Calculated results with some random noise added

Task: estimate the approximate r2SCAN result for interstitially diffusing O in the -2 charge state in YF3 (Pnma) (orthorhombic).
Answer: migration energy (within the (1 0 0) plane) 0.92 eV